protactinium zinc silicide (Pa2ZnSi2) (P4/mbm); ML-DFT (r2SCAN); mean sound speed 2.86 km/s
zirconium cobalt boride (ZrCo4B) (P6/mmm); ML-DFT (r2SCAN); mean sound speed 3.56 km/s